formula & method & remark & shift in threshold voltage [V] \\
\hline
amorphous SiO$_2$/HfO$_2$ stack with an oxide layer whose cations are 50% carbon and 50% dysprosium & ML-r²SCAN & a learned potential made the glass; this method failed a lab check; the HfO2 is largely crystalline & -0.403 \\
amorphous SiO$_2$/HfO$_2$ stack with an oxide layer whose cations are 50% magnesium and 50% tantalum & ML-r²SCAN & a learned potential made the glass; this method failed a lab check; the HfO2 is largely crystalline & -0.162 \\
a-SiO$_2$/(Nb,Ho)O$_x$/a-HfO$_2$ (interlayer with Nb:Ho = 50:50 and 10.9×10¹⁴ cations cm⁻²) & ML-r²SCAN & a learned potential made the glass; this method failed a lab check; the HfO2 is largely crystalline & -0.143 \\
amorphous SiO$_2$/HfO$_2$ stack with an oxide layer whose cations are 75% lutetium and 25% strontium & ML-r²SCAN & a learned potential made the glass; this method failed a lab check; the HfO2 is largely crystalline & -0.497 \\
a-SiO$_2$/tin oxide/a-HfO$_2$ heterostructure with an interlayer cation sheet density of 10.9×10¹⁴ cm⁻² & ML-r²SCAN & a learned potential made the glass; this method failed a lab check; the HfO2 is largely crystalline & -0.016 \\
amorphous SiO$_2$/HfO$_2$ stack with an oxide layer whose cations are 50% promethium and 50% protactinium & ML-r²SCAN & a learned potential made the glass; this method failed a lab check; the HfO2 is largely crystalline & -0.273 \\
amorphous SiO$_2$/HfO$_2$ stack with an oxide layer whose cations are 75% holmium and 25% calcium & ML-r²SCAN & a learned potential made the glass; this method failed a lab check; the HfO2 is largely crystalline & -0.503 \\
amorphous SiO$_2$/HfO$_2$ stack with an oxide layer whose cations are 75% titanium and 25% indium & ML-r²SCAN & a learned potential made the glass; this method failed a lab check; the HfO2 is largely crystalline & -0.088 \\
amorphous SiO$_2$/HfO$_2$ stack with an oxide layer whose cations are 75% molybdenum and 25% zirconium & ML-r²SCAN & a learned potential made the glass; this method failed a lab check; the HfO2 is largely crystalline & -0.212 \\
amorphous SiO2/HfO2 with an oxide layer of 50% U and 50% Zr & ML-r²SCAN & a learned potential made the glass; this method failed a lab check; the HfO2 is largely crystalline & -0.174 \\
amorphous SiO$_2$/HfO$_2$ stack with an oxide layer whose cations are 75% boron and 25% molybdenum & ML-r²SCAN & a learned potential made the glass; this method failed a lab check; the HfO2 is largely crystalline & -0.197 \\
amorphous SiO$_2$/HfO$_2$ stack with an oxide layer whose cations are 75% molybdenum and 25% samarium & ML-r²SCAN & a learned potential made the glass; this method failed a lab check; the HfO2 is largely crystalline & -0.301 \\